ML-r²SCAN+rVV10 gives the ML HfSe2/Sn(100) interface an unrelaxed separation energy per unit area of 0.4 J m-2.

ML-r2SCAN meta-GGA predicts that La3MnWO6S3 in P6_3/m, No. 176 has a hole mass of 5 m0.

ML-r²SCAN+rVV10 predicts that amorphous Ta65Sn24Ba11 oxide (remark: a learned potential made the glass) has a Young's modulus of elasticity of 91 GPa.

ML-r²SCAN+rVV10 gives the ML WS2/AuIn2(111) interface an unrelaxed separation energy per unit area of 0.4 J m-2.